The following values are all machine-learning estimates of the named functional's results, rather than calculations or measurements. Some random noise has been added.

Applied to orthorhombic perovskite-type LaScO3(010) covered first with H impurities at 6.1e14 cm⁻² and then with Bi(0001) (remark: not checked against measurements), ML-r2SCAN gives the relaxed interfacial work of separation as 0.12 J/m2.
For Ni(111) on Pt-ended PtCoO2(0001) (delafossite structure) with P at an areal density of 8.3 nm^-2 between them (remark: not checked against measurements), the impurity-modified work of separation expected from ML-r2SCAN is about 3.2 J/m².
Note on a layer of Rh(001) on a substrate of rhombohedral trifluoride-type AlF3(10-10) with F impurities at 1.0e15 cm⁻² sandwiched between them (remark: this method failed a lab check: a work of adhesion's change between two substrates): work of separation (relaxed, with the impurity staying on whichever surface gives the lower energy) with ML-r2SCAN+rVV10 is about 0.3 J/m².
The ML-r2SCAN+rVV10 result for the relaxed separation energy per unit area of the CuZn(110)/Ni2Si(210) (Co2Si structure) boundary decorated with O at an areal density of 9.7 nm^-2 (remark: this method has passed no lab check, and failed one on pairs that react) is 1.9 J/m².
Estimated relaxed work of separation (impurity left on the energetically preferred surface) for Ag(111) on WB(112) (α-MoB structure) with C impurities at 5.2e14 cm⁻² trapped beneath the film (remark: not checked against measurements) (ML-r2SCAN): 1.4 J/m².
For reference, the ML-r2SCAN+rVV10 relaxed separation work for TiAl(101) on HfO2(111) (baddeleyite structure) with Mn at a coverage of 0.57 ML between them (remark: this method failed a lab check: a work of adhesion's change between two substrates) is 2.2 J/m².
Result for the Au(001)/IrO2(110) (rutile structure) junction incorporating 10.0 atoms/nm² of B (remark: not checked against measurements), ML-r2SCAN level, work of adhesion (energy per area to part the interface into relaxed surfaces, leaving the impurity where the energy is lower): 1.6 J/m2.
With ML-r2SCAN+rVV10, the relaxed adhesion energy (work per area to split the interface, minimized over which surface keeps the impurity) for CuPd(110) on rhombohedral perovskite-type LaAlO3(10-14) with 7.4e14 atoms/cm² of H trapped beneath the film (remark: this method failed a lab check: a work of adhesion's change between two substrates) is 1.1 J/m2.
